All values below are estimates from a machine-learned model of what the named method would give, not calculations or measurements. Some random noise has been added.

The interfacial work of separation (both surfaces relaxed, impurity retained by the one that binds it more strongly) that ML-r2SCAN assigns to Rh(111) on Ta-terminated tungsten carbide-structured TaN(0001) with a sheet density of 1.9e14 boron atoms per cm² trapped beneath the film (remark: not checked against measurements) is 6.0 J/m2.
ML-r2SCAN | CuAu(101) bonded to YOF(0001) with sulfur at 11.3 atoms per nm² in between (remark: not checked against measurements) | work of adhesion (energy per area to part the interface into relaxed surfaces, leaving the impurity where the energy is lower) | 0.2 J/m2
For H on O's site next to Si on O's site in ceria (CeO2) (Fm-3m), ML-HSE06 gives the binding energy (positive if they attract) (between neutral defects) as -0.22 eV.
In this work, the pairing energy for neutral pair from neutral constituents (positive if bound) for a Zr<sub>Ge</sub>-As<sub>Ge</sub> pair in α-Ge at the ML-HSE06 level is 1.22 eV.
The entry for the vanadium interstitial at the SiGe(100) face beneath a layer of ScTaO4 (remark: an idealized interface; a learned potential made the glass) records the ML-r2SCAN segregation energy per dopant atom as -2.1 eV.
